Machine-learning estimates (not calculations)

Crystal  Space group  Case  Functional  Remark  Result
Sc4ZrRu  P4/mmm  -  ML-r2SCAN meta-GGA  -  intraband plasma frequency 2.7 eV
Ba3Lu2O6  I4/mmm  -  ML-HSE06 hybrid DFT  -  high-frequency dielectric constant 3.7
NaCrSnS4  Pm  interstitial sodium (Na(i)), defect formation energy minimized over growth conditions  ML-r²SCAN+rVV10 with HSE06 band edges  further charges may be stable  formation energy for E_F in the middle of the band gap 0.5 eV
KMgF3(110)/MgCO3(10-14)  -  -  ML-r²SCAN+rVV10 with HSE06 band edges  -  valence-band edge of KMgF3 above that of MgCO3 -2.2 eV
Ta3MoSe2Te6  Imm2  -  ML-r²SCAN+rVV10  -  incompressibility 45 GPa
RaInPS  R3m  sulfur monovacancy (V(S)), defect formation energy minimized over growth conditions  ML-r²SCAN+rVV10 with HSE06 band edges  further charges may be stable  formation energy for E_F in the middle of the band gap 1.0 eV
BaHg8Cd23Se32  P-42m  -  ML-HSEsol  -  predicted bandgap 1.1 eV
Tc3Ta on an a-Al2O3 substrate  -  -  ML-r2SCAN meta-GGA  a learned potential made the glass; this method failed a lab check  effective work function 4.1 eV